Machine-learning estimates, not calculations

Within ML-r2SCAN+rVV10, orthorhombic YSi(001)/tetragonal NbGa₃(001) is found to have a work of separation of 2.2 J/m². Within ML-r2SCAN+rVV10, I41md NbAs(001) on Im-3m Cs(100) is found to have a work of separation of 0.9 J/m².